Output of a DFT surrogate for materials that may not exist (not simulated directly)

| Crystal | Space group | System | Theory | Remark | Result |
|---|---|---|---|---|---|
| intermetallic MnRuIrCo | No. 216 | - | ML-DFT (r2SCAN) | - | plasma frequency ωp 4.3 eV |
| intermetallic CuIn4 | No. 166 | (0001) surface | an ML model of the study of adsorption in HSE06 (starting from r2SCAN's structures) | - | hybrid-DFT (HSE06) adsorption energy for *O 1.0 eV |
| YSbSe3 | No. 160 | Mg_Y center, growth conditions most conducive to defect formation | ML-r2SCAN+rVV10 with HSE06 band edges | further charges may be stable | defect formation energy at mid-gap -0.2 eV |
| Sc17AlO18(AsO4)6 | No. 1 | - | ML-r2SCANh | - | formation energy -3.1 eV per atom |
| lithium hydrogen difluoride | No. 140 | (112) surface, from the bulk band edges | ML-DFT (r2SCAN) | - | IP 9.3 eV |
| scheelite CaWO4(001)/rhombohedral CdCN2(11-20) stack | - | - | ML-r2SCAN+rVV10 | this method failed a lab check | ideal work of separation (W_sep) 0.6 J/m^2 |
| Sb4N4Cl8 | No. 86 | - | ML-r2SCAN+rVV10 | - | compression modulus 13 GPa |
| P63/m Nb3Se4(10-10) on I4/mmm La2O2Te(103) | - | - | ML-r2SCAN+rVV10 with HSE06 band edges | this method failed a lab check | Ec − EF at the interface 1.1 eV |
| K6Cd2TeP4O17 | No. 107 | - | ML-DFT (r2SCAN) | - | electron band mass 1.1 m₀ |
| amorphous Al63As37 oxide | - | - | an ML model of a learned potential | - | density (d) 3.3 g/cm^3 |
| Sr6P2PdPt | No. 62 | V_P (q = 0) center, under phosphorus-rich conditions | ML-DFT (r2SCAN) | - | formation energy E_f 3.3 eV |
| VFe2SiB4 | Pmmm | - | ML-DFT (r2SCAN) | - | formation energy -0.4 eV per atom |
| CuBSeS | No. 9 | Si_B center, growth conditions most conducive to defect formation | ML-r2SCAN with HSE06 band edges | further charges may be stable | defect formation energy at mid-gap 1.8 eV |
| potassium vanadium trifluoride | No. 221 | - | ML-r2SCAN+U and HSE06 | - | optical dielectric constant 2.2 |
| PdRuO4 | P2/m | (001) surface | ML-DFT (r2SCAN) | - | r2SCAN-calculated nitrogen adsorption energy ΔE_N 1.6 eV |
| amorphous Ge31Sn12Te57 | - | - | ML-r2SCAN with HSE06's shift | a learned potential made the glass; this method failed a lab check | predicted Tauc-plot optical bandgap 0.3 eV |
| KSr7As3Te3 | R3 | - | ML-hybrid DFT (HSE06) | - | optical dielectric constant 6.1 |
| zinc-blende AlSb(110)/tetragonal Zr3GeO8(001) junction | - | - | ML-r2SCAN+rVV10 with HSE06 band edges | - | valence-band offset (AlSb minus Zr3GeO8) 4.0 eV |
| LiSrOF | No. 62 | (001) surface, from the bulk band edges | ML-DFT (r2SCAN) | - | IP 5.0 eV |
| indium aluminum phosphide In2AlP3 | No. 148 | V_P center | ML-hybrid DFT (HSE06) | further charges may be stable | ε(0/1-) − Ev 1.4 eV |
| Ca4TeSe3 | No. 160 | (11-20) surface, from the bulk band edges | ML-hybrid DFT (HSE06) | - | IP 5.4 eV |
| amorphous Si62Y29Lu9 oxide | - | - | ML-r2SCAN+rVV10 | a learned potential made the glass | Young's modulus 84 GPa |
| GeAsSe | C2/m | P on Se's site | ML-DD-RSH-CAM | further charges may be stable | ε(0/1-) − Ev 0.8 eV |
| lithium dititanate | No. 14 | (011) surface | ML-DFT (r2SCAN) | - | IP 6.7 eV |
| amorphous C21H8Si71 (density 2.381 g/cm³) | - | - | ML-DFT (r2SCAN) | a learned potential made the glass | DC dielectric constant 16 |
| amorphous Co46Ni25P23Sb6 | - | - | ML-DFT (r2SCAN) | a learned potential made the glass | mass per unit volume 8.0 g/cm^3 |
| Sc4TeS3 | P-1 | (120) surface | ML-DFT (r2SCAN) | - | specific surface energy 0.5 J/m^2 |
| RhVTe2 | P21/m | - | ML-r2SCAN+rVV10 | - | elastic shear modulus 38 GPa |
| P63/mmc Co(0001) on Cmce FeSi2(110) | - | - | ML-r2SCAN+rVV10 with HSE06 band edges | this method failed a lab check | Ec − EF at the interface 1.1 eV |
| amorphous S53Si47 | - | - | ML-r2SCAN+rVV10 | a learned potential made the glass | formation energy per atom -0.4 eV per atom |
| amorphous Ni57Zn43 oxide | - | - | ML-r2SCAN+rVV10 | a learned potential made the glass | mass per unit volume 5.6 g/cm^3 |
| C18H15Cl3O2 | P-1 | (001) surface, from the bulk band edges | ML-hybrid DFT (HSE06) | - | IP 5.9 eV |